The numbers that follow are not calculations or measurements: all are machine-learned estimates of what the specified method would give. Some random noise has been added.

[ML-estimated HSE06] The binding energy (energy released when two neutral defects form a neutral pair) for the Au interstitial and Te occupying one O site in adjacent positions in the bixbyite Y2O3 lattice is 0.7 eV.
Going by ML-estimated HSE06, the neutral-pair binding energy (positive when the pair is more stable than its separate neutral parts) for the first-neighbour pair formed by one Sc atom in place of a host Al atom and an extra Li atom between lattice sites in zinc-blende AlAs should be 0.4 eV.
The ML-estimated HSE06 prediction for the pair binding energy of a single Li interstitial with one F atom in an interstitial position as its nearest neighbour in SrTiO3 (I4/mcm) (remark: all defects neutral) is about 3.0 eV.
Property: complex binding energy (sum of the two neutral formation energies minus that of the neutral pair); system: wurtzite AlN with a single Te atom replacing N sitting right next to the Cr interstitial; ML-estimated HSE06 value: 0.27 eV.
The ML-estimated HSE06 value of the pair stabilization energy (energy saved by combining two neutral defects into a neutral complex) for a pair of adjacent defects in quartz-type GeO2 comprising the Bi-on-O substitution and one O atom in an interstitial position is 2.12 eV.
The binding energy (cost of moving the two defects far apart, all species neutral) obtained with ML-estimated HSE06 for the Se vacancy directly beside substitutional Cl on the Se site in monolayer MoSe2 is 1.25 eV.
Question: For Cd at a site normally held by In with an interstitial Cl atom as its nearest neighbour in In2O3 (Ia-3) (remark: all defects neutral), what is the pairwise binding energy in ML-estimated HSE06? Answer: about 1.8 eV.
[ML-estimated HSE06] The association energy (energy released on pairing, with all species neutral) for a pair of adjacent defects in HfSiO4 comprising the Bi-on-O substitution and the Bi-on-Hf substitution is about 5.68 eV.
The ML-estimated HSE06 number for the defect-pair binding energy of the first-neighbour pair formed by Ru substituting for Mo and a single Zr atom replacing Mo in monolayer MoS2 (remark: all defects neutral) is about 0.9 eV.
The table lists the ML-estimated HSE06 binding energy for the Au interstitial trapped at the V_W defect in bulk 2H-WSe2 (remark: all defects neutral) as 2.0 eV.
What does ML-estimated HSE06 give for the binding energy (drop in energy from two distant neutral defects to one neutral pair) of the Co-on-Zr substitution directly beside B occupying one Hf site in HfZrO4? about 0.4 eV.
Estimated binding energy (drop in energy from two distant neutral defects to one neutral pair) for the V_Ti defect and the As-on-O substitution in adjacent positions in the tetragonal SrTiO3 lattice (ML-estimated HSE06): 7.5 eV.
Based on ML-estimated HSE06, the neutral complex binding energy for an interstitial Au atom with Ga substituting for Sn as its nearest neighbour in SnO2 (P42/mnm) is estimated at 2.17 eV.
Evaluating the pairing energy (isolated neutral defects minus neutral pair, positive if bound) for the first-neighbour pair formed by an interstitial Fe atom and the Mo_i defect in GaSb (F-43m) with ML-estimated HSE06 gives about 2.5 eV.
The defect-pair binding energy that ML-estimated HSE06 assigns to the Bi-on-O substitution next to an interstitial N atom in Sc2O3 (Ia-3) (remark: all defects neutral) is 3.2 eV.
In ML-estimated HSE06, the binding energy (drop in energy from two distant neutral defects to one neutral pair) associated with a defect pair in Si3N4 (P63/m) with substitutional P on the Si site next to the Zn-on-Si substitution is 4.95 eV.
